Estimated by a model fitted to DFT

rutile O2Sn, Cu_i–Al_Sn; ML-estimated DFT-HSE06 (remark: shallow levels aren't counted); ε(+1/+2) − Ev: 0.62 eV